Properties predicted by machine learning for known or invented materials (not first-principles results).

ML-DFT (r2SCAN) predicts that Y₅Ca₄Ni [P4/mmm, no. 123] has a volume of 34.2 Å³/atom.